# Output of a DFT surrogate for real and hypothetical materials (not first-principles results)

With ML-r2SCAN+U and PBEsol+U, we obtain for Al2 Mn1 Ni1 O6 (space group P21/c, monoclinic) a total (electronic + ionic) dielectric constant of 14.6. Calculations on Cr1 O4 Sr1 (space group I41/a, tetragonal) with ML-r2SCAN meta-GGA (remark: without LO-TO splitting) yield a highest optical phonon frequency at Γ of 948 1/cm. With ML-r2SCAN+rVV10, we obtain for Cs1 I2 (space group I4/mmm, tetragonal) an estimated VBM–CBM gap of 1.70 eV. With ML-r2SCAN with HSE06 band edges, we obtain for C incorporated on the P sublattice in P5 Tl1 (space group Pmc21, orthorhombic) (remark: further charges may be stable) a charge-state transition level (-/0) referenced to the VBM of 0.59 eV.